Estimates, from a fitted model

# ML-estimated bandgap [eV]; ML-estimated bulk modulus B [GPa]; ML-estimated polycrystalline Young's modulus [GPa]; ML-estimated atomic volume [Å³]
CuSrOF = 2.87, 78, 90, 15.02
MnAsS = 1.18, 54, 100, 17.96
Zn4As3 = 0.95, 63, 80, 20.3
R3m CdAlAsSe = 2.06, 65, 72, 24.9
Fm-3m PbTe0.45Se0.315O0.035S0.2 = 0.37, 45.4, 62, 29.8
P4mm PbZr0.71Ti0.29O3 = 3.67, 99, 110, 13.94
AgTl3Sb2Se2 = 0.34, 36.8, 37, 28.6
Cu4ZnCd0.25Mn0.75Sn2S8 = 1.49, 70, 70, 20.3
Cs2SnI5.2Cl0.8 = 1.36, 10.4, 13, 42.9
Fm-3m Cd2Si = 0.53, 63, 80, 21.9
Cmcm ZnYRbSe3 = 2.52, 28.5, 44, 28.3
FeYOTe = 1.22, 69, 90, 18.90
GaAs0.9Bi0.1 = 0.82, 73, 100, 23.4
Al0.3Sn0.7O2 = 4.24, 219, 290, 10.93
P21/c CsAg2H8C4BrF2 = 3.86, 14.0, 15, 13.68
Gd0.99Eu0.01H3O3 = 5.72, 71, 80, 8.95